# Neural-network predictions for known or invented materials

With ML-r2SCAN+rVV10 shifted to the HSE06 gap, we obtain for H17O4Si16V [P21] an estimated absorption threshold measured from the band-gap energy of 0.08 eV.